ML-HSE06 + spin-orbit coupling gives Al0.1875Ga0.8125As/In0.0625Al0.9375As0.3125P0.6875 on GaAs(001) a predicted Eg(first layer) of 1.53 eV.
ML-HSE06 + spin-orbit coupling gives the interface of Cd0.125Zn0.875O with GaN, pseudomorphic on ZnO(10−10) a predicted Eg(first layer) of 2.20 eV.